Estimates, from a fitted model

ML-estimated Debye θ [kelvin]
TmBiPd, 207
CaHoCd2Sb3, 210
YCr2Ge2C, 427
Zn4Ni4Se3, 264
Ca4Fe3N5, 436
Y5NiSn3, 269
YCuPO, 382
ScNi2Pt (Fm-3m, #225), 354